Approximate values: calculated results with some random noise added.

With exchange and correlation described by approximate PBE0, the (-2/-4) transition level below the conduction band for a complex of interstitial O and interstitial O in ZnGaInO4 (P2/m, chemically ordered alloy) (remark: O_i–O_i(-4) may not be converged; at or just beyond a band edge in HSE06) is about -0.25 eV.
According to approximate DFT-HSE06, the (-1/-2) double acceptor level below the conduction band for Mg on Si's site next to vanadium (V, which isn't a vacancy) on Si's site in 4H-SiC (P63mc) equals 1.0 eV.
The value we adopt for the approximate DFT-HSE06 (0/-1) acceptor level below the conduction band of a complex of Y incorporated on the Ca sublattice and Y incorporated on the Ca sublattice in CaF2 (Fm-3m) (remark: the host may rearrange around Y_Ca–Y_Ca(0); the host may rearrange around Y_Ca–Y_Ca(-1)) is about 1.03 eV.
In the approximate DFT-HSE06 description of a complex of Si incorporated on the Hf sublattice and Ga incorporated on the Hf sublattice in ordered Hf0.5Zr0.5O2 (Pc, chemically ordered alloy) (remark: some electrons of Ga_Hf–Si_Hf(-3) may be the host's own), the (-1/-3) transition level below the conduction band is about -0.15 eV.
With approximate DFT-HSE06, the (-1/-2) double acceptor level below the conduction band for a complex of an O vacancy and Mg incorporated on the Si sublattice in α-quartz SiO2 is 2.78 eV.
The (0/-1) acceptor level below the conduction band obtained with approximate DFT-HSE06 for Ca on Ga's site in wurtzite GaN (P63mc) is 2.9 eV.
For the (+1/-1) transition level below the conduction band for B on Ga's site next to O on As's site in zinc-blende GaAs (F-43m), the approximate DFT-HSE06 value is about 0.71 eV.
For a complex of an In vacancy and Ga incorporated on the In sublattice in bixbyite In2O3, we find the approximate DFT-HSE06 (0/-1) acceptor level below the conduction band to be 0.1 eV.
When a complex of Ca incorporated on the Ga sublattice and Be incorporated on the Ga sublattice in wurtzite GaN (P63mc) is treated with approximate DFT-HSE06, the (-1/-2) double acceptor level below the conduction band is 2.07 eV.
Result for a complex of Sr incorporated on the Hf sublattice and Al incorporated on the Zr sublattice in ordered Hf0.5Zr0.5O2 (Pc, chemically ordered alloy) (remark: the host may rearrange around Al_Zr–Sr_Hf(-1)), approximate DFT-HSE06 level, (-1/-3) transition level below the conduction band: about 4.14 eV.
This section concerns C on O's site next to C on O's site in α-Al2O3 (R-3c) (remark: a level of C_O–C_O may be missing), whose (0/-1) acceptor level below the conduction band in approximate DFT-HSE06 is 2.57 eV.
Question: For Li on Ga's site in wurtzite GaN (P63mc), what is the (0/-1) acceptor level below the conduction band in approximate DFT-HSE06? Answer: about 2.52 eV.
Question: For a complex of Sc incorporated on the Si sublattice and P incorporated on the Si sublattice in 4H-SiC, what is the (+1/0) donor level below the conduction band in approximate DFT-HSE06? Answer: about 3.21 eV.
The (0/-2) transition level below the conduction band obtained with approximate DFT-HSE06 for a complex of S incorporated on the O sublattice and Li incorporated on the Ga sublattice in β-Ga2O3 (C2/m) is 2.2 eV.
Property: (0/-1) acceptor level below the conduction band; system: N incorporated on the O sublattice in hafnon (HfSiO4); approximate DFT-HSE06 value: about 4.12 eV.
